Estimates for ideal, clean interfaces

Formula	Theory	Remark	Work of separation W_sep [J/m²]
L12 NbRh3 (110) deposited on tetragonal TiH2 (101)	ML-predicted r²SCAN+rVV10	-	3.66
γ-Ni (100) deposited on cubic LiCl (100)	ML-predicted r²SCAN+rVV10	this method failed a lab check: work of separation	0.56
cubic AuZn (110) deposited on hexagonal YSi2 (10-11)	ML-predicted r²SCAN+rVV10	-	1.92
Sb(0001) on Al-ended LiAlO2(101) (γ-LiAlO2 structure)	ML-predicted r²SCAN+rVV10	this method failed a lab check: a work of adhesion's change between two substrates	0.37
β-BaCu4S3 (011) deposited on orthorhombic Au2O3 (110)	ML-predicted r²SCAN+rVV10	-	2.61
cubic pyrochlore Ca2Ta2O7 (100) deposited on cubic CaO (100)	ML-predicted r²SCAN+rVV10	-	0.7
Pm-3m PrB6(111) on Pm-3m TmAu(111)	ML-predicted r²SCAN+rVV10	-	2.1
hcp Er (10-10) deposited on AlB2-type YbSi2 (11-21)	ML-predicted r²SCAN+rVV10	-	2.97
orthorhombic RuB2 (110) deposited on body-centered cubic Mo (111)	ML-predicted r²SCAN+rVV10	-	4.16
tetragonal Pd4S (001) deposited on TaN (10-11) [P-62m]	ML-predicted r²SCAN+rVV10	-	3.5
P4/mmm NbRu(111) on C2/m Ni3Sn4(100)	ML-predicted r²SCAN+rVV10	-	4.03
cubic YB12 (110) deposited on A15 W (100)	ML-predicted r²SCAN+rVV10	-	5.2
orthorhombic Fe3C (010) deposited on cubic PrB6 (111)	ML-predicted r²SCAN+rVV10	-	3.15
Fm-3m Pd(111) on I-42d AgAlSe2(110)	ML-predicted r²SCAN+rVV10	this method failed a lab check: work of separation	1.78
orthorhombic ZnSiN2 (010) deposited on monoclinic BiVO4 (010)	ML-predicted r²SCAN+rVV10	-	2.11
tetragonal AgGaSe2 (101) deposited on tetragonal CdSiAs2 (101)	ML-predicted r²SCAN+rVV10	-	0.78
rhombohedral Pt3Te4 (0001) deposited on tetragonal Nb5Se4 (100)	ML-predicted r²SCAN+rVV10	-	0.29
monoclinic Sr2Ru3O10 (100) deposited on rhombohedral ScBO3 (10-11)	ML-predicted r²SCAN+rVV10	this method failed a lab check: work of separation	0.77
orthorhombic Pt2Ge3 (100) deposited on hexagonal SrTa4O11 (10-12)	ML-predicted r²SCAN+rVV10	this method failed a lab check: work of separation	1.14
cubic SrTl (111) deposited on tetragonal Ta5Si3 (101)	ML-predicted r²SCAN+rVV10	-	2.12
tetragonal Nb5Se4 (110) deposited on tetragonal Nb3B2 (111)	ML-predicted r²SCAN+rVV10	-	2.94
cubic AlP (110) deposited on β-Li3Sb (110)	ML-predicted r²SCAN+rVV10	-	0.88
rhombohedral perovskite LaCuO3 (01-12) deposited on cubic Nb3Sn (100)	ML-predicted r²SCAN+rVV10	-	7.17
R-3c AlF3(11-20) on R-3m RbPrSe2(10-11)	ML-predicted r²SCAN+rVV10	-	0.5
P-3m1 TiSe2(0001) on Pm-3m Sc3InN(110)	ML-predicted r²SCAN+rVV10	-	2
hexagonal Ta2AlC (0001) deposited on C54 RuAl2 (001)	ML-predicted r²SCAN+rVV10	this method failed a lab check: work of separation	4.67
hexagonal YCu5 (0001) deposited on cubic BaSnO3 (100)	ML-predicted r²SCAN+rVV10	this method failed a lab check: work of separation	3.04
tetragonal PbClF (001) deposited on hexagonal WSe2 (0001)	ML-predicted r²SCAN+rVV10	-	0.26
hexagonal NiSb (10-11) deposited on orthorhombic LaRh (010)	ML-predicted r²SCAN+rVV10	-	2.09
P6322 Ni3N(10-11) on Fdd2 Y3Ge5(011)	ML-predicted r²SCAN+rVV10	-	3.19
P63/mcm Hf5Si3(10-10) on Pm-3m MgPd(110)	ML-predicted r²SCAN+rVV10	-	3.22
B1 TbTe (100) deposited on trigonal Tm2O2S (0001)	ML-predicted r²SCAN+rVV10	this method failed a lab check: work of separation	1.1